Rough figures, taken from calculations and perturbed at random

Formula  Space group  Case  Method  Remark  Result
baddeleyite-type HfO2  -  O(i)-O(i) associate  approximate HSE  -  binding energy (positive if they attract) (Fermi level at the host's own trapped hole's level) -1.14 eV
4H-SiC  P63mc  B on Si's site next to C on Si's site  approximate HSE  -  binding energy (positive if they attract) (B_Si(0) + C_Si(0) → B_Si–C_Si(0)) 0.87 eV
monoclinic ZrO2  P2_1/c, no. 14  F(i)-Cl(O) associate  approximate HSE  F_i can rearrange into a lower defect  binding energy (positive if they attract) (Cl_O(+1) + F_i(-1) → Cl_O–F_i(0)) 0.99 eV
alpha-Al2O3  -  V(Al)-Zn(Al) associate  approximate HSE  Zn_Al–v_Al can rearrange into a lower defect; v_Al can rearrange into a lower defect  binding energy (positive if they attract) (Zn_Al(-1) + v_Al(-1) → Zn_Al–v_Al(-2)) -0.06 eV
InGaZnO4  P2/m  Al on Ga's site next to Sn on Ga's site, an ordered alloy  approximate HSE  -  binding energy (positive if they attract) (Al_Ga(0) + Sn_Ga(+1) → Al_Ga–Sn_Ga(+1)) 0.28 eV
β-Ga2O3  -  Ti(Ga)-Li(Ga) associate  approximate HSE  -  binding energy (positive if they attract) (Li_Ga(-1) + Ti_Ga(+1) → Li_Ga–Ti_Ga(0)) 0.83 eV